Output of a DFT surrogate for known or invented materials

* Lu2Ti2O7 in C2/m, Ti vacancy, in the growth that favours it most: ML-r2SCAN with HSE06 band edges (remark: further charges may be stable) defect formation enthalpy with the Fermi energy at midgap 5.30 eV
* Li2HfGe2Ru in Cmc21: ML-DFT-PBEsol K0 104 GPa